Sb(0001)/Ti-terminated Mn5Si3-type Ti5Si3(0001) stack by ML-r²SCAN+rVV10 (remark: this method failed a lab check) -> reversible work per unit area to separate the interface into two free surfaces 1.94 J m-2
AgMg(110)/fluorite-type CaF2(111) stack by ML-r²SCAN+rVV10 (remark: this method failed a lab check) -> reversible work per unit area to separate the interface into two free surfaces 0.46 J m-2
V(110)/rock salt-type NbN(001) stack by ML-r²SCAN+rVV10 (remark: this method failed a lab check) -> reversible work per unit area to separate the interface into two free surfaces 3.70 J m-2
Sc(0001)/wurtzite-type AlN(10−10) stack by ML-r²SCAN+rVV10 (remark: this method failed a lab check) -> reversible work per unit area to separate the interface into two free surfaces 2.82 J m-2
Rh(111)/TiAl-terminated antiperovskite-type Ti3AlC(001) stack by ML-r²SCAN+rVV10 (remark: this method failed a lab check) -> reversible work per unit area to separate the interface into two free surfaces 4.89 J m-2
Mg(0001)/wurtzite-type ZnO(11−20) stack by ML-r²SCAN+rVV10 (remark: this method failed a lab check) -> reversible work per unit area to separate the interface into two free surfaces 1.63 J m-2
Al3Sc(111)/ZrO2(001) (tetragonal zirconia type) stack by ML-r²SCAN+rVV10 (remark: this method failed a lab check) -> reversible work per unit area to separate the interface into two free surfaces 1.39 J m-2
Ni(001)/orthorhombic perovskite-type CaZrO3(001) stack by ML-r²SCAN+rVV10 (remark: this method failed a lab check) -> reversible work per unit area to separate the interface into two free surfaces 1.74 J m-2
Cd(0001) on CaCO3(10−14) (calcite structure) by ML-r²SCAN+rVV10 (remark: this method failed a lab check) -> reversible work per unit area to separate the interface into two free surfaces 0.40 J m-2
Li(110)/fluorite-type CaF2(111) stack by ML-r²SCAN+rVV10 (remark: this method failed a lab check) -> reversible work per unit area to separate the interface into two free surfaces 0.41 J m-2
In(101)/fluorite-type ThO2(110) stack by ML-r²SCAN+rVV10 (remark: this method failed a lab check) -> reversible work per unit area to separate the interface into two free surfaces 0.89 J m-2
Au(001)/rock salt-type ZrC(110) stack by ML-r²SCAN+rVV10 (remark: this method failed a lab check) -> reversible work per unit area to separate the interface into two free surfaces 3.02 J m-2
CuAu(101)/CrB-type VB(111) stack by ML-r²SCAN+rVV10 (remark: this method failed a lab check) -> reversible work per unit area to separate the interface into two free surfaces 3.16 J m-2
TiN(001)/rock salt-type VN(001) stack by ML-r²SCAN+rVV10 (remark: this method failed a lab check) -> reversible work per unit area to separate the interface into two free surfaces 1.30 J m-2
AgMg(110) on TaN(11−20) (ε-TaN structure) by ML-r²SCAN+rVV10 (remark: this method failed a lab check) -> reversible work per unit area to separate the interface into two free surfaces 1.57 J m-2
CoAl(110) on BaO(001) (rock salt structure) by ML-r²SCAN+rVV10 (remark: this method failed a lab check) -> reversible work per unit area to separate the interface into two free surfaces 0.86 J m-2
Pd(001)/Zr-terminated aluminium diboride-type ZrB2(0001) stack by ML-r²SCAN+rVV10 (remark: this method failed a lab check) -> reversible work per unit area to separate the interface into two free surfaces 5.61 J m-2
Ru(0001)/B-terminated aluminium diboride-type HfB2(0001) stack by ML-r²SCAN+rVV10 (remark: this method failed a lab check) -> reversible work per unit area to separate the interface into two free surfaces 5.50 J m-2
Rh(001)/rock salt-type HfC(001) stack by ML-r²SCAN+rVV10 (remark: this method failed a lab check) -> reversible work per unit area to separate the interface into two free surfaces 3.80 J m-2
W(110)/CrB-type TaB(101) stack by ML-r²SCAN+rVV10 (remark: this method failed a lab check) -> reversible work per unit area to separate the interface into two free surfaces 5.09 J m-2
CuZn(110) on AlN(11−20) (wurtzite structure) by ML-r²SCAN+rVV10 (remark: this method failed a lab check) -> reversible work per unit area to separate the interface into two free surfaces 1.60 J m-2
Al3Sc(111) on N-ended Ta2N(0001) (ε-Fe2N structure) by ML-r²SCAN+rVV10 (remark: this method failed a lab check) -> reversible work per unit area to separate the interface into two free surfaces 2.60 J m-2
Ce(001)/Si3N4(10−10) (β-silicon nitride type) stack by ML-r²SCAN+rVV10 (remark: this method failed a lab check) -> reversible work per unit area to separate the interface into two free surfaces 3.31 J m-2
Co(0001)/B-type pentoxide-type Ta2O5(111) stack by ML-r²SCAN+rVV10 (remark: this method failed a lab check) -> reversible work per unit area to separate the interface into two free surfaces 1.26 J m-2
Sn(100) on ZrC(110) (rock salt structure) by ML-r²SCAN+rVV10 (remark: this method failed a lab check) -> reversible work per unit area to separate the interface into two free surfaces 2.70 J m-2
Mo(110)/molybdenum disilicide-type MoSi2(101) stack by ML-r²SCAN+rVV10 (remark: this method failed a lab check) -> reversible work per unit area to separate the interface into two free surfaces 4.60 J m-2
TiN(001)/Ta-terminated aluminium diboride-type TaB2(0001) stack by ML-r²SCAN+rVV10 (remark: this method failed a lab check) -> reversible work per unit area to separate the interface into two free surfaces 3.08 J m-2
Ir(111)/matlockite-type LaOBr(001) stack by ML-r²SCAN+rVV10 (remark: this method failed a lab check) -> reversible work per unit area to separate the interface into two free surfaces 0.44 J m-2
Zr(0001)/Al2O3(01−12) (corundum type) stack by ML-r²SCAN+rVV10 (remark: this method failed a lab check) -> reversible work per unit area to separate the interface into two free surfaces 2.13 J m-2
Hf(0001)/orthorhombic perovskite-type CaZrO3(001) stack by ML-r²SCAN+rVV10 (remark: this method failed a lab check) -> reversible work per unit area to separate the interface into two free surfaces 2.23 J m-2
Na(110)/W5Si3-type W5Si3(101) stack by ML-r²SCAN+rVV10 (remark: this method failed a lab check) -> reversible work per unit area to separate the interface into two free surfaces 1.49 J m-2
RuAl(110)/Al-terminated aluminium diboride-type AlB2(0001) stack by ML-r²SCAN+rVV10 (remark: this method failed a lab check) -> reversible work per unit area to separate the interface into two free surfaces 3.84 J m-2